A fitted model's guesses

ML-DFT (r2SCAN) predicts that Cr2AlAs (R-3m) has a plasma frequency of 2.70 eV. ML-DFT (r2SCAN) predicts that Y4TmCd28Ga10Ni (R-3m) has a plasma frequency of 3.52 eV. ML-DFT (r2SCAN) predicts that NaY3Se4 (Cmmm) has a plasma frequency of 4.10 eV. ML-DFT (r2SCAN) predicts that La3In2Si4Pt6Au9 (P1) has a plasma frequency of 3.13 eV. ML-DFT (r2SCAN) gives Y3Ir2PtSb3 (P-62m) a plasma frequency of 3.15 eV. ML-DFT (r2SCAN) predicts that SrCuSn (Imm2) has a plasma frequency of 2.88 eV. ML-DFT (r2SCAN) gives Ca2CrGaMo7C3 (C2/m) a plasma frequency of 2.61 eV. ML-DFT (r2SCAN) predicts that HfZrZnGa (P2/c) has a plasma frequency of 3.65 eV. ML-DFT (r2SCAN) gives NbCuZn (I4mm) a plasma frequency of 5.71 eV. ML-DFT (r2SCAN) gives La3Cu2In9 (Immm) a plasma frequency of 3.26 eV. ML-DFT (r2SCAN) predicts that Mg5HfPd4 (P4/mmm) has a plasma frequency of 5.07 eV. ML-DFT (r2SCAN) gives TaMg2C2N (Amm2) a plasma energy in r2SCAN of 2.93 eV. ML-DFT (r2SCAN) predicts that Ba4SrAg2Pd10Au5 (P4) has a plasma frequency of 2.94 eV. ML-DFT (r2SCAN) predicts that Sr2Ag3Zn4Cu (P-4m2) has a plasma frequency of 5.22 eV. ML-DFT (r2SCAN) gives Sr4Mg21Sc28Al8Pt3 (P63/mmc) a plasma frequency of 1.49 eV. ML-DFT (r2SCAN) predicts that Ta8FeAs3W4 (P4/mmm) has a plasma frequency of 3.21 eV. ML-DFT (r2SCAN) predicts that V2Ni5Pt5 (C2/m) has a plasma frequency of 2.87 eV. ML-DFT (r2SCAN) predicts that Nb2Ru2Zn (Cmcm) has a plasma frequency of 3.21 eV. ML-DFT (r2SCAN) gives Ba3Hf3Zn8 (I4/m) a plasma frequency of 2.30 eV. ML-DFT (r2SCAN) gives B3NiAl3Si2 (P-62m) a plasma frequency of 5.09 eV. ML-r2SCAN, from the Fermi surface predicts that Ba12Sr3Sc3O16 (Cm) has a mean plasma frequency of 1.36 eV. ML-DFT (r2SCAN) predicts that Zr12Fe4Ni5Pt5 (C2/m) has a plasma frequency of 2.11 eV. ML-DFT (r2SCAN) predicts that HfC5Mo6 (P-3m1) has a plasma energy in r2SCAN of 3.99 eV. ML-DFT (r2SCAN) gives SrLa7Ga28Pd4 (P4mm) a plasma frequency of 2.99 eV. ML-DFT (r2SCAN) gives Y6Te23Se (Fm-3m) a plasma frequency of 4.95 eV. ML-DFT (r2SCAN) gives Sr5Nb5O17 (Pnnm) a plasma frequency of 1.38 eV. ML-DFT (r2SCAN) gives Sr2AgTa4Ga3 (P-4m2) a plasma frequency of 2.94 eV. ML-r2SCAN+U gives Cu3WO5 (Pmmm) a plasma frequency of 1.48 eV. ML-DFT (r2SCAN) gives Ca3Ni3Zn (Cmcm) a plasma frequency of 3.18 eV. ML-DFT (r2SCAN) gives Ca2InGa (Fm-3m) a plasma frequency of 6.17 eV. ML-r2SCAN+rVV10, from the Fermi surface gives V4CuTe12Ru3 (P21/m) a mean plasma frequency of 1.22 eV. ML-DFT (r2SCAN) predicts that Mo2Al13 (Pm-3m) has a plasma frequency of 3.14 eV.